* monoclinic Ba5SrO6 in C2/m, Li atom occupying a Sr lattice site (Li_Sr): ML-hybrid DFT (HSE06) (remark: further charges may be stable) transition level above valence band (0/-1) 0.3 eV